None of the values below was calculated or measured; each is a machine-learned estimate of what the named method would yield. Some random noise has been added.

For the separation energy per unit area (after relaxation, impurity kept on the side that minimizes the energy) of Co(0001)/In2O3(01-12) (corundum structure) with oxygen at a coverage of 0.17 ML between film and substrate (remark: this method failed a lab check: a work of adhesion's change between two substrates), surrogate r2SCAN+rVV10 yields 1.3 J/m².
Result for the In(101)/V-terminated VB2(0001) (aluminium diboride structure) boundary decorated with 0.57 ML of hydrogen (remark: this method has passed no lab check, and failed one on pairs that react), surrogate r2SCAN+rVV10 level, relaxed separation energy per unit area: 2.18 J/m².
Using surrogate r2SCAN+rVV10, we find that the work of separation for the Rh(001)/CaF2(111) (fluorite structure) boundary decorated with sulfur at 8.9 atoms per nm² (remark: this method failed a lab check: a work of adhesion's change between two substrates) is 0.28 J/m².
Surrogate r²SCAN | the boron interstitial at the interface of SiGe(001) with an overlayer of Sc2Sb (remark: an idealized interface) | segregation energy (dopant energy at the best interface site minus that inside the semiconductor) | about -3.2 eV
